Predictions of a model fitted to DFT for real and hypothetical materials.

[ML-HSE06 + spin-orbit coupling] interface of Zn0.25Mg0.75S0.4375Te0.5625 with In0.0625Al0.25Ga0.6875As0.375Sb0.625 grown on ZnTe(001) (remark: this method failed a lab check): hole barrier from the first layer into the second = -1.3 eV
[ML-HSE06 + spin-orbit coupling] Al0.375Ga0.625Sb/GaSb on InAs(001) (remark: this method failed a lab check): hole barrier from the first layer into the second = -0.2 eV
[ML-HSE06 + spin-orbit coupling] interface of AlAs1−xSbx (x = 0.3125) with GaAs grown on Al0.125Ga0.875As(110) (remark: this method failed a lab check): hole barrier from the first layer into the second = 0.1 eV
[ML-HSE06 + spin-orbit coupling] interface of Ge1−xSnx (x = 0.125) with Si1−xGex (x = 0.96875) grown on GaAs(001) (remark: this method failed a lab check): hole barrier from the first layer into the second = 0.3 eV